According to ML-r²SCAN+U, Co2HfSnO6 [Ibca] has an effective mass of electrons of 0.40 m0.
At the ML-r²SCAN+U level, NiTlPO4 [No. 148] shows an effective mass of electrons of 4.2 m0.